Values estimated by a neural network:

With ML-PBE0, we obtain for Cr2Cd3Si4Mo3O23 (space group P2/c) a predicted direct gap Eg^dir of 4.23 eV.
Calculations on P2O3 (space group P2_1/c) with ML-r²SCAN and r²SCAN+rVV10 yield an ionic part of the relative permittivity of 1.84.
Calculations on Ba2Au2BiAs (space group P-6m2) with ML-r²SCAN+rVV10 yield a formation enthalpy with spin-orbit coupling of -0.97 eV/atom.
Calculations on Ce4CoCu (space group I422) with ML-r2SCAN yield a molecular-field ordering temperature of 129 K.
Calculations on a substitutional C impurity at the N site in Be2Ge2As3N (space group C2) with ML-HSE06 (remark: further charges may be stable) yield a (0/1-) thermodynamic transition level below the conduction band edge of 1.20 eV.
Calculations on interstitial O in EuTaO4 (space group C2/c) (in the growth that favours it most) with ML-r²SCAN with HSE06 band edges (remark: further charges may be stable) yield a defect formation energy at the valence band maximum (q = +2) of 1.33 eV.
With ML-r2SCAN, we obtain for Na45Si13Au3 (space group P-3c1) an abs. cross section per particle volume (small sphere in water, 400–700 nm) of 20.1 μm²/μm³.
Calculations on ordered In0.5Al0.5BO3 (space group R32) with ML-HSE06 yield a reflectance in the transparent region below the gap of 0.079.
With ML-r2SCAN, we obtain for Sr2NdBiO6 (space group C2/m) an elastic anisotropy (universal index) of 0.84.
With ML-r2SCAN, we obtain for La3Ir4Ga2 (space group C2/m) a vibrational Helmholtz free energy at 298 K of -57 meV atom⁻¹.
With ML-r2SCAN, we obtain for Sc3PtSn3 (space group P-31c) an elastic anisotropy (universal index) of 0.51.
Calculations on K2VF5 (space group C2/m) with ML-r²SCAN+U shifted to the HSE06 gap yield an index of refraction at 589 nm of 1.45.